Throughout this document, values are a machine-learned model's estimates of what the named functional would produce, not calculations or measurements. Some random noise has been added.

What does ML-r2SCAN+rVV10 give for the work of adhesion (energy per area to part the interface into relaxed surfaces, leaving the impurity where the energy is lower) of the Pd(111)/rhombohedral MoB2-type MoB2(10-14) interface after the addition of C impurities at 1.4e14 cm⁻² (remark: this method has passed no lab check, and failed one on pairs that react)? 3.6 J/m².
For the segregation energy per dopant atom for Ga occupying one Si site at the interface between BaSi and Si(001) (remark: an idealized interface), the ML-r2SCAN value is -1.3 eV.
The interfacial work of separation for a film of Al(111) on tetragonal zirconia-type HfO2(101) with 0.43 ML of Al at the interface (remark: this method failed a lab check: a work of adhesion's change between two substrates), according to ML-r2SCAN+rVV10, is 1.57 J/m².
Based on ML-r2SCAN, the best-site segregation energy (interface minus semiconductor interior) for the Ta_i defect where Hf2Ni meets Si(001) (remark: an idealized interface) is estimated at -3.1 eV.
Question: For Au occupying one Al site in the first coordination shell of Se at a site normally held by As in AlAs (F-43m) (remark: all defects neutral), what is the binding energy in ML-HSE06? Answer: 1.96 eV.
With the ML-r2SCAN functional, the interfacial work of separation for Rh(111) on baddeleyite-type ZrO2(-111) with 3.8e14 atoms/cm² of C where the two meet (remark: not checked against measurements) works out to 0.88 J/m2.
For the pairing energy (isolated neutral defects minus neutral pair, positive if bound) for germanium with Se on a host lattice site sitting right next to C at an interstitial site, the ML-HSE06 value is about 2.02 eV.
Within the ML-HSE06 approximation, the capture energy (drop in energy on adding one neutral interstitial to the neutral cluster) for the dopant-decorated vacancy Ga2V in Si (Fd-3m) with one Ni atom in an interstitial position attached takes the value 2.55 eV.
Here the pair stabilization energy (energy saved by combining two neutral defects into a neutral complex) for a single C atom replacing O as a nearest neighbour of Ga at a site normally held by In in bixbyite In2O3 is given by ML-HSE06 as about 0.55 eV.
What does ML-r2SCAN give for the relaxed work of adhesion of an overlayer of Mg(0001) on B-ended aluminium diboride-type MgB2(0001) with C at an areal density of 10.5 nm^-2 at the buried interface (remark: not checked against measurements)? 1.9 J/m².
What does ML-r2SCAN+rVV10 give for the relaxed film-substrate work of separation of B-ended CuAl2-type Mo2B(001) coated with Cd(0001), with 3.3e14 atoms/cm² of Al at the boundary (remark: this method has passed no lab check, and failed one on pairs that react)? 2.1 J/m2.
Based on ML-r2SCAN, the best-site segregation energy (interface minus semiconductor interior) for an extra Al atom between lattice sites at the interface between Y5Ge3 and Si(001) (remark: an idealized interface) is estimated at -2.33 eV.
Next is a pair of adjacent defects in β-Si3N4 comprising the Hf_i defect and substitutional Sb on the N site, where ML-HSE06 puts the defect binding energy (pair and separate parts all uncharged, positive means bound) at -0.2 eV.
Note on the 1NN complex of Bi on the Si sublattice with one Ag atom in an interstitial position in SiGe: complex binding energy (sum of the two neutral formation energies minus that of the neutral pair) with ML-HSE06 is 0.36 eV.
The entry for a pair of adjacent defects in Ge (Fd-3m) comprising an empty Ge lattice site and an interstitial Fe atom records the ML-HSE06 neutral-pair binding energy (positive when the pair is more stable than its separate neutral parts) as 3.0 eV.
